Estimates, from a fitted model

ML-estimated enthalpy of formation [eV per atom]
Pd7Ir (Fm-3m) | 0.04
CeMg2 | -0.12
MgHF0.9Cl0.1 | -2.04
NaTaN₂ | -1.08
Al(BrO3)2·2H2O | -0.85
SrAl | -0.24
MgH₂SeO₅ | -1.51
Ga₂Ni₃HgS₇ | -0.61
MnFe₆O₈ | -1.62
NaAlCrOF₅ | -3.26
Tl₃F₄ | -1.86
LiY₂Cl₇ | -2.52
YIn₁.₈Ga₁.₂ | -0.53
Mo₁.₂₃₆La₀.₈₂₄S₃ | -1.46
Rb₃Te₉As₇ | -0.32
TiSi₂Ge | -0.40